Estimates from a network trained on simulations for possibly hypothetical materials (not first-principles results):

formula, space group, case, theory, result
scandium in aluminum at 450 K, -, -, ML-DFT (r2SCAN), Gibbs free energy of grain boundary segregation -0.39 eV
Rb₂Nb₂As₃PO₁₆, R3m, "(112̄0) surface plane, from the bulk band edges", ML-hybrid DFT (HSE06), VBM depth below vacuum 9.54 eV
CaBa₇O₈, Fmmm, -, ML-hybrid DFT (HSE06), E_f -2.56 eV/atom
Cr(110)/single-layer MoSe₂ junction, -, -, ML-r²SCAN+rVV10, unrelaxed work of separation W_sep 1.64 J m-2